Surrogate-model predictions

With surrogate HSE06, we obtain for one C atom in place of a host O atom and Se on the O sublattice on neighbouring sites in alpha-quartz SiO2 (P3221) a complex binding energy with E_F at mid-gap of 1.01 eV.
Calculations on Ca at a Ce site next to a Cr atom at an interstitial site in ceria (CeO2) (Fm-3m) with ML-estimated HSE06 yield a fixed-charge binding energy for Ca_Ce(-2) + Cr_i(+1) → Ca_Ce–Cr_i(-1) of 0.9 eV.
Calculations on interstitially diffusing Cu carrying total charge -1 in Si2N2O (Cmc21) (orthorhombic) with ML-predicted r2SCAN yield a migration enthalpy of 0.42 eV.
With surrogate HSE06, we obtain for the Mn_i defect immediately neighbouring a single C interstitial in wurtzite AlN a binding energy of the -2 complex of 1.21 eV.
Calculations on Cl replacing an As atom next to an O interstitial in zinc-blende BAs with ML-HSE06 (remark: shallow levels aren't counted) yield a CBM-referenced depth of ε(+1/0) of 0.73 eV.
Calculations on the 1NN complex of the Te-on-Ge substitution with Bi substituting for Ge in diamond-cubic Ge (Fd-3m) with estimated HSE06 (remark: shallow levels aren't counted) yield a +3/+1 level below the conduction band minimum of 0.51 eV.
Calculations on Sn migration by the interstitial mechanism in ZrSiO4 (I41/amd) (zircon-type, charge +2) with estimated r2SCAN yield a migration energy of 0.72 eV.
Calculations on Ta_i with charge 0 in bulk 2H-WSe2 with ML-predicted HSE06 yield an energy barrier for diffusion (excluding formation) of 1.8 eV.